{"compound": "Cs2SiSe3 (001)", "space_group": "C2/m", "system": "from the bulk band edges", "method": "ML-HSE06", "IP [eV]": 4.75}
{"compound": "GeVO(PO4)", "space_group": "P-1", "system": "(100) slab, from the bulk band edges", "method": "ML-HSE06", "IP [eV]": 5.90}
{"compound": "YAu3S3 (0001)", "space_group": "R-3c", "system": "from the bulk band edges", "method": "ML-r²SCAN", "IP [eV]": 6.21}
{"compound": "EuHfS3", "space_group": "Pnma", "system": "(100) surface, from the bulk band edges", "method": "ML-HSE06", "IP [eV]": 5.31}
{"compound": "Ta2RuTeSn2 (110)", "space_group": "I-42d", "system": "from the bulk band edges", "method": "ML-HSE06", "IP [eV]": 4.66}
{"compound": "C8H12ClN3O3S (201)", "space_group": "P2_1", "system": "from the bulk band edges", "method": "ML-r2SCAN+rVV10", "IP [eV]": 6.00}
{"compound": "Ag2HgSnSeS3 (312)", "space_group": "Cm", "system": "from the bulk band edges", "method": "ML-r2SCAN+rVV10", "IP [eV]": 5.75}
{"compound": "C20H24N2O14Cs2 (001)", "space_group": "P-1", "system": "from the bulk band edges", "method": "ML-r2SCAN+rVV10", "IP [eV]": 5.80}